Surrogate-model predictions

We ran ML-predicted HSE on a nearest-neighbor Ge_Ga–Be_i pair in GaN and found that its binding energy of the complex (Fermi energy at the valence band edge, energy cost of separating the pair) is -1.04 eV.
When a nearest-neighbor K_Si–V_O pair in zircon-type HfSiO4 is calculated with surrogate HSE, the binding energy of the complex (Fermi energy at the conduction band edge, energy cost of separating the pair) is -0.75 eV.
We ran ML-estimated HSE on a nearest-neighbor Mo_Ga–Se_O pair in beta-Ga2O3 (C2/m, No. 12) and found that its binding energy of the complex (Mo_Ga^{2+} + Se_O^{0} → (Mo_Ga–Se_O)^{2+}, energy cost of separating the pair) is 0.02 eV.
We ran ML-HSE on a nearest-neighbor Ag_Mo–Cl_i pair in 2H-MoS2 (P6_3/mmc, No. 194) and found that its binding energy of the complex (Ag_Mo^{-} + Cl_i^{0} → (Ag_Mo–Cl_i)^{-}, energy cost of separating the pair) is 1.45 eV.
When Sc on Hf's site next to Ta on Hf's site in monoclinic HfO2 (P21/c) is calculated with estimated HSE, the binding energy of the complex (Sc_Hf^{-} + Ta_Hf^{0} → (Sc_Hf–Ta_Hf)^{-}, energy cost of separating the pair) is 0.06 eV.
We ran surrogate HSE on a nearest-neighbor B_Sr–Nb_Ti pair in tetragonal TiSrO3 (I4/mcm, No. 140) and found that its binding energy of the complex (neutral defects, energy cost of separating the pair) is 0.35 eV.
When a nearest-neighbor As_O–Li_Sn pair in tetragonal rutile SnO2 is calculated with ML-HSE, the binding energy of the complex (As_O^{3+} + Li_Sn^{2-} → (As_O–Li_Sn)^{+}, energy cost of separating the pair) is 5.68 eV.
We ran estimated HSE on Be on Ga's site next to Sr on Ga's site in InGaZnO4 (P2/m) (an ordered alloy) and found that its binding energy of the complex (Be_Ga^{-} + Sr_Ga^{-} → (Be_Ga–Sr_Ga)^{2-}, energy cost of separating the pair) is -0.05 eV.
We ran estimated HSE on Co on C's site next to F on C's site in 4H-SiC (P63mc) and found that its binding energy of the complex (neutral defects, energy cost of separating the pair) is 2.66 eV.
We ran ML-predicted HSE on a nearest-neighbor Ga_In–Sc_In pair in bixbyite In2O3 (Ia-3, No. 206) and found that its binding energy of the complex (Ga_In^{0} + Sc_In^{0} → (Ga_In–Sc_In)^{0}, energy cost of separating the pair) is -0.01 eV.
When a nearest-neighbor Li_B–Be_i pair in h-BN is calculated with ML-predicted HSE, the binding energy of the complex (Li_B^{-} + Be_i^{2+} → (Li_B–Be_i)^{+}, energy cost of separating the pair) is 4.82 eV.
When interstitial C next to interstitial Mn in C (Fd-3m) is calculated with ML-HSE, the binding energy of the complex (C_i^{-} + Mn_i^{0} → (C_i–Mn_i)^{-}, energy cost of separating the pair) is 5.69 eV.